crystal & method & remark & result \\
\hline
amorphous Ge$_{0.12}$As$_{0.24}$Sb$_{0.36}$Se$_{0.15}$S$_{0.13}$ & an ML model of a learned potential & - & dens. 5.02 g/cm3 \\
ZrO$_{2}$(111) (baddeleyite type) covered by AgMg(110) & ML-r2SCAN+rVV10 & this method failed a lab check & work of interfacial separation per unit area 1.01 J m⁻² \\